At the ML-r2SCAN level, InAu4Ba2Si3 (P-4m2, no. 115) shows an interband ε2 (0.75 eV) of 28.8.
At the ML-r2SCAN level, Ni5AlP (P4/mmm) shows an interband ε2 (0.75 eV) of 48.1.
At the ML-r2SCAN level, Mg35Cu8Ni2Ru29 (P4/mmm) shows an interband ε2 (0.75 eV) of 48.6.
At the ML-r2SCAN level, Zn4Sn5Ir3Ru (C2) shows an interband ε2 (0.75 eV) of 36.7.
According to ML-r2SCAN, GaCu2Hf (P63/mmc, no. 194) has an interband ε2 (0.75 eV) of 19.2.
According to ML-r2SCAN, InSiAg2Sn9Pd2 (P3m1, no. 156) has an interband ε2 (0.75 eV) of 89.
At the ML-r2SCAN+rVV10 level, NiYTe2 (P2/m, no. 10) shows an interband ε2 (0.75 eV) of 12.6.
At the ML-r2SCAN level, Au4Cu5Ta (P4/mmm, no. 123) shows an interband ε2 (0.75 eV) of 69.